compound & symmetry & case & theory & result \\
\hline
Na2NiO2 & Immm & at 300 K & ML-r2SCAN+U & isotope-pure lattice thermal conductivity (LTC) 21.2 W/mK \\
AgMgTmO4 & Imma & at 300 K & ML-r2SCAN meta-GGA & isotope-pure lattice thermal conductivity (LTC) 9.1 W/mK \\
Cs3VF6 & P21/c & at 300 kelvin & ML-r2SCAN+U & isotope-pure lattice thermal conductivity (LTC) 0.65 W/mK \\
Cs4Mn2PdF12 & I41/amd & at 300 kelvin & ML-r2SCAN+U & isotope-pure lattice thermal conductivity (LTC) 0.69 W/mK \\
Na14U2Mn3Ge2O22 & Cm & - & ML-r2SCAN meta-GGA & directionally averaged lattice thermal conductivity κl at 300 K for a monoisotopic composition (Peierls–Boltzmann equation, r2SCAN) 2.13 W/mK \\
LiZrNiIn & F-43m & - & ML-r2SCAN+rVV10 & directionally averaged lattice thermal conductivity κl at 300 K for a monoisotopic composition (Peierls–Boltzmann equation, r2SCAN) 14.1 W/mK \\
Tl4CePu3S8 & R-3m & - & ML-r2SCAN+rVV10 & directionally averaged lattice thermal conductivity κl at 300 K for a monoisotopic composition (Peierls–Boltzmann equation, r2SCAN) 1.21 W/mK \\
CuTiO3 & C2/m & at 300 K & ML-r2SCAN+rVV10 & isotope-pure lattice thermal conductivity (LTC) 7.5 W/mK \\
Ag2In2S3Se & C2 & temperature: 300 & ML-r2SCAN meta-GGA & directionally averaged lattice thermal conductivity κl at 300 K for a monoisotopic composition (Peierls–Boltzmann equation, r2SCAN) 0.61 W/mK \\
BaSc2Te4 & Cmcm & - & ML-r2SCAN meta-GGA & directionally averaged lattice thermal conductivity κl at 300 K for a monoisotopic composition (Peierls–Boltzmann equation, r2SCAN) 1.39 W/mK \\
Ba2CaWO6 & I4/m & at 300 K & ML-r2SCAN meta-GGA & isotope-pure lattice thermal conductivity (LTC) 1.47 W/mK \\
ordered CaSe0.75S0.25 & R3m & - & ML-r2SCAN+rVV10 & directionally averaged lattice thermal conductivity κl at 300 K for a monoisotopic composition (Peierls–Boltzmann equation, r2SCAN) 4.3 W/mK \\
Ag2Al2SnSe6 & C2/m & at 300 kelvin & ML-r2SCAN meta-GGA & isotope-pure lattice thermal conductivity (LTC) 1.46 W/mK \\
Ca2MoCdO6 & P21/c & at 300 K & ML-r2SCAN+U & isotope-pure lattice thermal conductivity (LTC) 2.56 W/mK \\
ordered Ga0.75Al1.25Se3 & P1 & temperature: 300 & ML-r2SCAN meta-GGA & directionally averaged lattice thermal conductivity κl at 300 K for a monoisotopic composition (Peierls–Boltzmann equation, r2SCAN) 5.0 W/mK \\
CoInO3 & R3c & temperature: 300 & ML-r2SCAN meta-GGA & directionally averaged lattice thermal conductivity κl at 300 K for a monoisotopic composition (Peierls–Boltzmann equation, r2SCAN) 18.1 W/mK \\
NbSe2I2 & P-1 & - & ML-r2SCAN+rVV10 & directionally averaged lattice thermal conductivity κl at 300 K for a monoisotopic composition (Peierls–Boltzmann equation, r2SCAN) 2.79 W/mK \\
CaRuO3 (calcium ruthenium trioxide) & P21/c & at 300 kelvin & ML-r2SCAN meta-GGA & isotope-pure lattice thermal conductivity (LTC) 7.2 W/mK \\
Sr2BaO3 & Immm & at 300 kelvin & ML-r2SCAN meta-GGA & isotope-pure lattice thermal conductivity (LTC) 4.0 W/mK \\
MgV2O6 (magnesium metavanadate) & C2/m & temperature: 300 & ML-r2SCAN meta-GGA & directionally averaged lattice thermal conductivity κl at 300 K for a monoisotopic composition (Peierls–Boltzmann equation, r2SCAN) 5.2 W/mK \\
Co2VO3 & P-3m1 & at 300 kelvin & ML-r2SCAN+U & isotope-pure lattice thermal conductivity (LTC) 18.7 W/mK \\
BiGaS3 & P21/m & at 300 kelvin & ML-r2SCAN+rVV10 & isotope-pure lattice thermal conductivity (LTC) 2.23 W/mK \\
La3Y2ScSe9 & P21/m & at 300 kelvin & ML-r2SCAN+rVV10 & isotope-pure lattice thermal conductivity (LTC) 1.41 W/mK \\
Mg2HgTe3 & Cmc21 & temperature: 300 & ML-r2SCAN meta-GGA & directionally averaged lattice thermal conductivity κl at 300 K for a monoisotopic composition (Peierls–Boltzmann equation, r2SCAN) 1.33 W/mK \\